Surrogate-model predictions

Task: estimate the ML-HSE06 result for interstitially diffusing Pd carrying total charge 0 in ZrO2 (space group P42/nmc) (tetragonal).
Answer: long-range migration barrier 1.05 eV

Task: estimate the ML-r2SCAN result for niobium migration by the interstitial mechanism in Al2O3 (space group C2/m) (θ-phase, charge 0).
Answer: energy barrier for diffusion (excluding formation) 0.58 eV

Q: What does ML-predicted r2SCAN give for Hf_Ni bound to a nearest-neighbour Ni vacancy in Ni (fcc)?
A: The energy barrier for diffusion (excluding formation) is 1.43 eV.

Task: estimate the ML-estimated HSE06 result for mobile interstitial Co in charge state +3 in rutile GeO2.
Answer: long-range migration barrier 2.27 eV